Approximate values: calculated results with some random noise added.

Here the valence offset (film less substrate) for the Bi₂O₃(10-1)/PbS(111) heterojunction is given by approximate r²SCAN+rVV10 with HSE06 band edges as -2.7 eV.
For a system consisting of the FeP₂(001)/ZnAs(001) heterojunction, the approximate r²SCAN+rVV10 with HSE06 band edges valence offset (film less substrate) is 0.11 eV.
The entry for the BaBr₂(101)/MgSiN₂(100) heterojunction records the approximate r²SCAN+rVV10 with HSE06 band edges valence offset (film less substrate) as -0.07 eV.
Our approximate r²SCAN+rVV10 with HSE06 band edges estimate of the valence offset (film less substrate) for F-43m AlAs(110) on R-3m BaGeF6(11-20) is about 6.39 eV.
Within the approximate r²SCAN+rVV10 with HSE06 band edges approximation, the valence offset (film less substrate) for Fm-3m CeO2(111) on C2/c Bi2Ti4O11(201) takes the value -0.01 eV.
The approximate r²SCAN+rVV10 with HSE06 band edges functional places the valence offset (film less substrate) for the Bi₂O₂S(110)/GeSb₂Te₄(0001) heterojunction at -0.9 eV.
For the valence offset (film less substrate) for the RbTmS₂(10-14)/CsGeI₃(11-20) heterojunction (remark: 4f levels left out), the approximate r²SCAN+rVV10 with HSE06 band edges value is about 0.2 eV.
The predicted valence offset (film less substrate) for the BaCl₂(001)/rhombohedral Ga₂O₃(10-11) heterojunction, using approximate r²SCAN+rVV10 with HSE06 band edges, is about 0.72 eV.
For a system consisting of I4/mmm Ba2SnO4(001) on Fm-3m PbS(100), the approximate r²SCAN+rVV10 with HSE06 band edges valence offset (film less substrate) is -2.7 eV.
For the PbTe(100)/cubic C(100) heterojunction, the approximate r²SCAN+rVV10 with HSE06 band edges valence offset (film less substrate) is about 0.7 eV.
If approximate r²SCAN+rVV10 with HSE06 band edges is used for the KLaO₂(0001)/hexagonal MoS₂(0001) heterojunction, the resulting valence offset (film less substrate) is 0.11 eV.
For reference, the approximate r²SCAN+rVV10 with HSE06 band edges valence offset (film less substrate) for the Ba₂ZrO₄(001)/Sr₃As₄(110) heterojunction is -2.18 eV.
Note on the Cu₂ZnSiTe₄(001)/InAs(100) heterojunction: valence offset (film less substrate) with approximate r²SCAN+rVV10 with HSE06 band edges is -0.26 eV.
